crystal; symmetry; system; theory; remark; result
PbWO₄ (lead tungsten oxide); P2₁/c, #14; for T = 300 K; ML-r2SCAN meta-GGA; -; percentage contribution of tunneling to thermal conductivity 26.4
NaCu₂Si₃O₈(OH); P-1, #2; Cu vacancy defect (Vac(Cu)), in the growth regime where the defect forms most readily; ML-r²SCAN with HSE06 band edges; further charges may be stable; ΔE_f(q = -1) with the Fermi energy at the VBM 4.78 eV
C17H13BrClSO; P-1; -; ML-r²SCAN+rVV10 shifted to the HSE06 gap; -; photon energy hν at the 1 per micron onset of direct absorption 2.70 eV
Ag2InAl; Pmm2; -; ML-r2SCAN meta-GGA; -; reflectance at a wavelength of 450 nm 75.2 %
K₃RbTi₂O₈; P-3m1, #164; -; ML-r²SCAN+U; -; hole eff. mass (c direction) 8.1 mₑ
Sc₆OS₅; P-3m1, #164; -; ML-r2SCAN meta-GGA; -; mass density 3.74 g/cm^3
GaMn(PO₄)₂; P-1, #2; -; ML-r²SCAN+U; -; estimated band gap volume deformation potential -0.67 eV
SrCa₂Au₆; Immm, #71; -; ML-r2SCAN meta-GGA; -; lowest unscreened intraband plasma energy over electric-field directions 3.82 eV
InNi₆As₃P; P-6m2, #187; -; ML-r2SCAN meta-GGA; -; lowest plasma frequency ω_p 3.54 eV
Mn₂Al₉Fe₄Pd₆Rh₂; Fmmm, #69; -; ML-r2SCAN meta-GGA; -; C66 79.7 GPa
SrAu₃Sc₄O₁₂; Im-3, #204; -; ML-r2SCAN meta-GGA; -; interband imaginary permittivity ε″ at 1 eV 0.61
ZrCr₄Se₈; R-3m, #166; -; ML-r2SCAN meta-GGA; -; degree of transport spin polarisation 87 %
ZrTa6W5; Amm2; -; ML-r2SCAN meta-GGA; -; cohesive energy per atom 7.83 eV per atom
SrPdZrS₃; P2₁/m, #11; -; ML-r2SCAN meta-GGA; -; interband imaginary permittivity ε″ at 2 eV 3.53
Sr6AcYRh2O12; P-1; -; ML-r2SCAN meta-GGA; -; m_h* (DOS) 6.4 mₑ
P63/mmc Mg(0001) on Cc Cu2GeSe3(010), fit 2; -; -; ML-r²SCAN+rVV10; -; minimum atom–atom distance between film and substrate 2.55 Å
Hf₃Al₃Si₂Ni₆Pd₃; P-1, #2; -; ML-r2SCAN meta-GGA; -; C12 133 GPa
SrNbVTe6; Fmm2; -; ML-r²SCAN+rVV10; -; cohesive energy E_c including the spin-orbit interaction 3.67 eV per atom
Mg₂Rh₂In; Immm, #71; -; ML-r2SCAN meta-GGA; -; solar absorptance α_s (opaque) 42.7 %
Al₂Bi₂Br₃Cl₉; C222₁, #20; -; ML-r²SCAN+rVV10; -; valence-band separation E_v1 − E_v2 0.002 eV
Na2LiPaSe4; P2/m; -; ML-r²SCAN+rVV10 shifted to the HSE06 gap; -; birefringence Δn at 589 nm 0.47
Nd₂Zr₆In₂TeSe₂; C2/m, #12; -; ML-r2SCAN meta-GGA; -; reflectance at a wavelength of 650 nm 49.8 %
P₂Pd₈As; P4/mmm, #123; -; ML-r2SCAN meta-GGA; -; lowest plasma frequency ω_p 3.05 eV
ScIn₂Si₂₀; Fd-3m, #227; -; ML-r2SCAN meta-GGA; -; interband imaginary permittivity ε″ at 0.5 eV 20.7